Q: What does ML-DFT-r2SCAN give for Cs4Rb2MgV2O8Se in P-3m1?
A: The shear modulus is 13.2 GPa.

Task: estimate the ML-DFT-r2SCAN result for TaVPd in P4/nmm.
Answer: ΔHf -0.24 eV/atom

Q: What does ML-r2SCAN+rVV10 give for melt-quenched amorphous Ge13Sb57Te23Se7 (at.%) (remark: a learned potential made the glass)?
A: The density is 5.90 g/cc.

Q: What does ML-DFT-r2SCAN give for a ZrVSi/InP(001) stack?
A: The interfacial energy is -0.33 J m⁻².

Task: estimate the ML-DFT-r2SCAN result for Fe4Ga2B in I4/mcm.
Answer: shear modulus 61 GPa

Task: estimate the ML-DFT-r2SCAN result for Ca2Ag3AuGa4 in P-4m2.
Answer: Drude plasma frequency 5.80 eV

Task: estimate the ML-r2SCAN+rVV10 result for TlBiCdCl6 in I-4.
Answer: average electron effective mass 1.49 m_e

Task: estimate the ML-DFT-r2SCAN result for SrGe(BO3)2 in R-3.
Answer: optical permittivity ε_opt 3.05

Task: estimate the ML-r2SCAN+rVV10 result for LaThC in P3m1.
Answer: bulk elastic modulus 46.2 GPa

Q: What does ML-DFT-r2SCAN give for HfNb14In in P4/mmm?
A: The shear modulus is 34.0 GPa.

Q: What does ML-DFT-r2SCAN give for NbCu2PdAu in P4/nmm?
A: The bulk elastic modulus is 173 GPa.

Q: What does ML-RPBE give for the (112) surface of NdO2Ga2 in I4/mmm?
A: The ΔE_ads(COOH) at the RPBE level is -0.71 eV.